# A fitted model's guesses for known or invented materials (not simulated directly)

We ran ML-DD-RSH-CAM on S on Ta's site in Ag2Cr3TaS8 [R-3m] (remark: further charges may be stable) and found that its (0/+1) level relative to the valence band maximum is 0.41 eV.

When Li at the Ca position in orthorhombic Ca₂Si [Pnma, no. 62] (optimal growth conditions for forming the defect) is calculated with ML-r²SCAN with HSE06 band edges (remark: further charges may be stable), the defect formation energy E^f for a mid-gap Fermi level is 0.36 eV.

We ran ML-r²SCAN on Sr2EuSbO6 [P21/c] (remark: without LO-TO splitting) and found that its highest-frequency Γ mode without LO–TO splitting is 699 1/cm.

When crystalline Ti₃YN₄ on a HfSiO₄ substrate, with 4.5 interfacial O atoms per nm² is calculated with ML-r²SCAN (remark: a learned potential made the glass; this method failed a lab check), the WF_eff is 4.95 eV.